ScI2 (scandium(II) iodide) in No. 164, (0001) face
functional: ML-vdW-DF-cx
surface energy: 0.10 J/m²

Mg4Te3S in Pmn21, P on S's site
functional: ML-DFT-HSE06
remark: further charges may be stable
transition level above valence band (0/-1): 0.97 eV

Ti2AuAl3(10-11) surface in No. 166
functional: ML-RPBE
adsorption energy of S by RPBE: -2.31 eV

Gd12In16Ni9Bi8 in No. 115
functional: ML-DFT-r2SCAN
predicted band gap: 0.00 eV

Cu2MgGeSe4 in Pmn21, neutral Se vacancy, Se-rich
functional: ML-DFT-HSE06
formation energy: 2.25 eV

Y5Zr3N8(001) surface in No. 123
functional: ML-DFT-r2SCAN
surface energy: 1.22 J/m²

LaScGaAl in F-43m, (111) surface
functional: ML-RPBE
adsorption energy of C by RPBE: 2.03 eV

glassy Te0.59Na0.23B0.18O1.565
functional: ML-r2SCAN+rVV10
remark: a learned potential made the glass
formation energy: -1.48 eV/atom